Estimates for ideal, clean interfaces

Task: estimate the estimated r2SCAN+rVV10 result for Ti2InN(0001) [P6_3/mmc]/Lu2WO6(101) [P2/c] (remark: this method failed a lab check: work of separation).
Answer: work of separation 3.35 J/m²

Q: What does estimated r2SCAN+rVV10 give for InGaP2(112) [P-4m2] [zincblende (110)]/ZnAl2O4(110) [Fd-3m]?
A: The work of separation is 1.23 J/m².

Task: estimate the estimated r2SCAN+rVV10 result for K(110) [Im-3m]/ZrS3(001) [P2_1/m] (remark: this method failed a lab check: work of separation).
Answer: work of separation 1.11 J/m²

Q: What does estimated r2SCAN+rVV10 give for PdCu3(100) [Pm-3m]/MoTe2(0001) [P6_3/mmc] (remark: this method failed a lab check: work of separation)?
A: The work of separation is 1.23 J/m².

Q: What does estimated r2SCAN+rVV10 give for YCrO3(110) [Pnma]/YAlO3(110) [Pnma]?
A: The work of separation is 4.52 J/m².

Task: estimate the estimated r2SCAN+rVV10 result for I-43m Pd16S7(110) on Pm-3m TiRu(110).
Answer: work of separation 3.92 J/m²

Task: estimate the estimated r2SCAN+rVV10 result for TbMg(100) [Pm-3m]/Mo(111) [Im-3m].
Answer: work of separation 3.38 J/m²

Q: What does estimated r2SCAN+rVV10 give for Ti2N(111) [P4_2/mnm]/Nb3S4(10-10) [P6_3/m]?
A: The work of separation is 2.74 J/m².